# Predictions of a model fitted to DFT for real and hypothetical materials (not simulated directly)

At the ML-r²SCAN+rVV10 level, SrBaBi (space group Cmcm) shows a lightness (L*) of 65.7.
At the ML-r²SCAN level, MgPd4Sb (space group Cmmm, orthorhombic) shows a lightness (L*) of 77.5.
According to ML-r²SCAN, LaPd2Ga2 (space group I23, cubic) has a lightness (L*) of 77.5.
According to ML-r²SCAN, SrCu3Al2 (space group Cmmm, orthorhombic) has a lightness (L*) of 79.1.
At the ML-r²SCAN level, Zr4Mo3Ag16 (space group Cmcm, orthorhombic) shows a lightness (L*) of 81.8.
According to ML-r²SCAN, MgCu5Si4 (space group P4/mmm, tetragonal) has a lightness (L*) of 85.3.
According to ML-r²SCAN, Cr3Pd5P4 (space group Pm, monoclinic) has a lightness (L*) of 74.6.
According to ML-r²SCAN, LaMg6Sn3Te5Pd2 (space group Cmmm) has a lightness (L*) of 68.6.
At the ML-r²SCAN level, Ba2Pt2In (space group I-42m, tetragonal) shows a lightness (L*) of 72.4.
According to ML-r²SCAN+rVV10, ordered LaSb0.8As0.2 (space group I4/mmm, tetragonal) has a lightness (L*) of 66.0.
At the ML-r²SCAN level, SrSc2Zn3 (space group P4/mmm, tetragonal) shows a lightness (L*) of 75.6.
According to ML-r²SCAN, ScPt2In7 (space group I4/mmm) has a lightness (L*) of 83.2.
At the ML-r²SCAN level, Sc8Ru2Zn (space group Imm2) shows a lightness (L*) of 76.8.
At the ML-r²SCAN level, MnPdGa (space group P-62m, hexagonal) shows a lightness (L*) of 77.6.
According to ML-r²SCAN, Ca2Pt5Sb3 (space group P-31m, trigonal) has a lightness (L*) of 76.2.
According to ML-r²SCAN, LaYPd4In2 (space group P-6m2) has a lightness (L*) of 69.6.
At the ML-r²SCAN level, Co5Ag2Pd4Pt4Au5 (space group P4_2/mmc, tetragonal) shows a lightness (L*) of 83.8.
At the ML-r²SCAN level, Ta9Cu2Ni6Os3 (space group P-3m1, trigonal) shows a lightness (L*) of 78.5.
According to ML-r²SCAN, Sc2RuZn4 (space group P4/nmm, tetragonal) has a lightness (L*) of 79.9.
According to ML-r²SCAN, CaZn2Ge2IrRu2 (space group R-3m, rhombohedral) has a lightness (L*) of 75.6.
At the ML-r²SCAN+rVV10 level, Hf2AsS2 (space group R-3m, rhombohedral) shows a lightness (L*) of 62.2.
At the ML-r²SCAN level, Mg2Cu9AgSnPd (space group P4/mmm) shows a lightness (L*) of 85.3.
According to ML-r²SCAN, Zn8O2N3 (space group C2/m, monoclinic) has a lightness (L*) of 56.1.
According to ML-r²SCAN, La4Zn5P (space group Cmcm) has a lightness (L*) of 78.2.